Task: estimate the ML-r2SCAN+U result for cubic K2NaMgF6 (Fm-3m).
Answer: G 25.3 GPa